Machine-learning estimates, not calculations

Formula, Theory, Remark, Result
YAg (110) (Pm-3m) on a HfO2 (110) (Pca2_1) substrate, surrogate r²SCAN+rVV10, this method failed a lab check: work of separation, work of separation (WoS) 2.7 J m⁻²
Al (111) on an α-cristobalite-structured SiO2 (111) substrate, surrogate r²SCAN+rVV10, this method failed a lab check: a work of adhesion's change between two substrates, interfacial cleavage energy 0.8 J m⁻²
NbTe2 (20-1) (C2/m) on a WS2 (0001) (P6_3/mmc) substrate, surrogate r²SCAN+rVV10, this method failed a lab check: work of separation, work of separation (WoS) 0.3 J m⁻²
RbTmO2 (0001) (R-3m) on a SrCO3 (001) (Pnma) substrate, surrogate r²SCAN+rVV10, -, work of separation (WoS) 0.5 J m⁻²